Estimates, from a fitted model

# ML-estimated Debye temperature [kelvin]; ML-estimated modulus of rigidity [GPa]
Ag2V2P2O 299 53
Mg2Mn 388 30.9
InAl 199 12.9
Rb2Al3Rh 187 11.7
Mn0.58In2.42O4 404 58
La2SnS5 298 34.6
SeMn2Sb2 208 22.9
K2CuBi (Cmcm) 147 8.3
RbIn3Br10 120 6.1
Mg3Zn2Sn5Sb10 228 19.2
MgGeCu2Se4 256 23.4
CZn 468 63
Si2MgHo2 387 65
Zr2Co0.7Fe0.3 254 29.8
Ho4In2S9 263 30.2
Nb4SnGa 364 83
AsRu2 330 76
Pd0.96Rh1.04 383 91
SrAl0.56Ga0.44Ge 282 36.4
Tb0.64Ca0.36MnO3 513 83
Zr0.6Ti0.4CoSb 396 79
Fe3Ge5Ru2 366 70
CaZn1.88Cd0.12Sb2 231 19.5
SeGa2Pd 247 30.9